Surrogate-model predictions

[ML-r2SCAN+rVV10 with HSE06 band edges] Fd-3m PrMg2(110) on Cmcm La3TaO7(001) (remark: this method failed a lab check; 4f levels left out): n-SBH = 0.7 eV
[ML-DFT (r2SCAN)] W2Ta (211) (space group I4/mmm): workfunction = 4.2 eV